Approximate values from a learned model for real and hypothetical materials (not calculations):

ML-r2SCAN+rVV10 run on non-crystalline Ca–Si–B–O–N (19.2 at.% Ca, 15.9 at.% Si, 13 at.% B, 15.1 at.% O and 36.9 at.% N) (remark: a learned potential made the glass) finished: formation energy = -1.77 eV/atom